Estimated by a model fitted to DFT

Mo diffusing interstitially in 4H-silicon carbide in P6₃mc, no. 186 (q = +2) was studied in ML-r2SCAN, where its migration barrier equals 2.98 eV.
Within ML-predicted HSE06, Li on Zr's site next to Sr on Zr's site in monoclinic ZrO2 in P21/c is found to have an Eb (Fermi level at the host's own trapped hole's level, energy released on pairing) of 0.67 eV.
B_Ga-Hf_Ga in α-gallium nitride was studied in surrogate HSE06, where its Eb (B_Ga (q = 0) + Hf_Ga (q = +1) -> (B_Ga-Hf_Ga) (q = +1), energy released on pairing) equals 0.16 eV.
C_O-Clᵢ in α-alumina in R-3c, no. 167 was studied in ML-HSE06, where its Eb (C_O (q = -1) + Clᵢ (q = 0) -> (C_O-Clᵢ) (q = -1), energy released on pairing) equals 1.84 eV.
Within surrogate HSE06, vanadium migration by the interstitial mechanism in CaF2 in Fm-3m (fluorite-type, charge +5) is found to have a migration barrier of 2.38 eV.
Se on O's site next to interstitial O in HfO2 in Pca21 was studied in ML-predicted HSE06, where its Eb (Se_O (q = +4) + Oᵢ (q = +1) -> (Se_O-Oᵢ) (q = +5), energy released on pairing) equals 1.87 eV.
La_Sr-Zn_Sr in tetragonal strontium titanate in I4/mcm, no. 140 was studied in surrogate HSE06, where its Eb (La_Sr (q = +1) + Zn_Sr (q = -2) -> (La_Sr-Zn_Sr) (q = -1), energy released on pairing) equals -0.01 eV.
Pt on Ge's site next to interstitial Co in diamond-cubic Ge in Fd-3m was studied in ML-predicted HSE06 (remark: shallow levels aren't counted), where its (+/0) charge transition level above the VBM equals 0.19 eV.
Within ML-HSE06, Hf on Si's site next to Li on Zr's site in ZrSiO4 in I41/amd is found to have an Eb (Hf_Si (q = 0) + Li_Zr (q = -3) -> (Hf_Si-Li_Zr) (q = -3), energy released on pairing) of 0.35 eV.
Within surrogate HSE06, Be_B-Mo_B in zinc blende boron nitride is found to have an Eb (n-type limit, EF = Ec, energy released on pairing) of -0.36 eV.
Within ML-predicted HSE06, Ca_Zr-Li_Hf in ordered Hf₀.₅Zr₀.₅O₂ in Pc, no. 7 (long-range-ordered alloy) is found to have an Eb (n-type limit, EF = Ec, energy released on pairing) of -0.73 eV.
Se on N's site next to Zr on Al's site in wurtzite AlN in P63mc was studied in estimated HSE06, where its Eb (Se_N (q = 0) + Zr_Al (q = -1) -> (Se_N-Zr_Al) (q = -1), energy released on pairing) equals 1.28 eV.
Within ML-predicted HSE06, B_In-Vac_P in zinc blende indium phosphide in F-43m, no. 216 (remark: shallow levels aren't counted) is found to have a (3+/+) charge transition level above the VBM of 0.37 eV.
Within estimated HSE06, In_Sn-Mg_Sn in α-tin monoxide is found to have an Eb (p-type limit, EF = Ev, energy released on pairing) of 0.08 eV.
C on P's site next to Nb on Ga's site in zinc-blende GaP in F-43m was studied in ML-estimated HSE06, where its Eb (C_P (q = -1) + Nb_Ga (q = 0) -> (C_P-Nb_Ga) (q = -1), energy released on pairing) equals 0.06 eV.
Sn_Si-Zn_Si in low quartz (silica) was studied in ML-estimated HSE06, where its Eb (Sn_Si (q = 0) + Zn_Si (q = 0) -> (Sn_Si-Zn_Si) (q = 0), energy released on pairing) equals 0.56 eV.